Estimates for ideal, clean interfaces

estimated r²SCAN+rVV10 gives hexagonal Ni$_3$N(0001)/cubic Li$_2$S(110) (remark: this method failed a lab check: work of separation) a W$_{sep}$ of 1.41 J/m^2. estimated r²SCAN+rVV10 gives I41/amd TbVO4(100)/R-3 BaSnF6(11-20) a W$_{sep}$ of 0.62 J/m^2. estimated r²SCAN+rVV10 predicts that Re(0001) on IrO2(100) (rutile structure) (remark: this method has passed no lab check, and failed one on pairs that react) has a W$_{sep}$ of 3.83 J/m^2. estimated r²SCAN+rVV10 gives cubic HfW$_2$(111)/cubic ScB$_{12}$(111) a W$_{sep}$ of 8.27 J/m^2. estimated r²SCAN+rVV10 predicts that R-3m CuInO2(01-12) on C2/m Y2Si2O7(110) has a W$_{sep}$ of 1.14 J/m^2. estimated r²SCAN+rVV10 predicts that Immm K2PtS2(011) on Fm-3m LiH(100) has a W$_{sep}$ of 0.33 J/m^2. estimated r²SCAN+rVV10 gives bcc Na(100)/tetragonal Hf$_2$Si(001) a W$_{sep}$ of 1.16 J/m^2. estimated r²SCAN+rVV10 predicts that tetragonal CuGaSe$_2$(101)/zircon-type NbBO$_4$(100) has a W$_{sep}$ of 0.37 J/m^2.